Estimated by a model fitted to DFT

SrPd5(0001) on top of SrSn(001) | estimated r²SCAN+rVV10 | ideal work of separation (W_sep) 2.66 J/m²
Nb2GaC(0001) on top of rhombohedral MoS2(0001) | estimated r²SCAN+rVV10 (remark: this method failed a lab check: work of separation) | ideal work of separation (W_sep) 2.37 J/m²
P63/mmc Os(10-10) on I4/mcm TiSb2(101) | estimated r²SCAN+rVV10 | ideal work of separation (W_sep) 3.48 J/m²
Mo2B(001) on top of CaSe(100) | estimated r²SCAN+rVV10 (remark: this method failed a lab check: work of separation) | ideal work of separation (W_sep) 1.32 J/m²
InSe(0001) (P63/mmc) on top of SrMg2Sb2(0001) | estimated r²SCAN+rVV10 | ideal work of separation (W_sep) 0.32 J/m²
MgPd(111) on top of Al(111) | estimated r²SCAN+rVV10 | ideal work of separation (W_sep) 3.06 J/m²
In(110) on top of TeO3(01-12) | estimated r²SCAN+rVV10 (remark: this method failed a lab check: work of separation) | ideal work of separation (W_sep) 3.15 J/m²
Re(0001) bonded to MgO(001) | estimated r²SCAN+rVV10 (remark: this method failed a lab check: a work of adhesion's change between two substrates) | separation work 0.94 J/m²
Tm(0001) on top of LaZn5(10-10) | estimated r²SCAN+rVV10 | ideal work of separation (W_sep) 2.78 J/m²
BaSnO3(110) on top of Ba2BiSbO6(01-12) | estimated r²SCAN+rVV10 | ideal work of separation (W_sep) 1.11 J/m²
TaNi2(001) on top of Ir(100) | estimated r²SCAN+rVV10 | ideal work of separation (W_sep) 5.42 J/m²
WC(10-10) on top of MgPd(110) | estimated r²SCAN+rVV10 | ideal work of separation (W_sep) 3.03 J/m²